Estimates, from a fitted model

For each compound: ML-estimated highest optical phonon frequency [cm⁻¹]; ML-estimated formation enthalpy [eV/atom]; ML-estimated Young's modulus [GPa]; ML-estimated thermal conductivity [W/(cm K)]
RbIF4 (C2/c) = 539, -2.0, 20.6, 0.0069
AlZnCCl4O = 1283, -1.5, 17.0, 0.0121
K2Zn3SnP4 = 338, -0.46, 66, 0.0248
HoSbS = 268, -1.6, 101, 0.141
Dy3GaFeS6.95Ru0.05 = 407, -1.7, 85, 0.0131
AgSe0.15AlO1.85 = 793, -2.2, 136, 0.0324
Rb2Zn2(SO4)3 = 1282, -1.8, 50.1, 0.0135
NaSiSN = 971, -1.2, 89, 0.054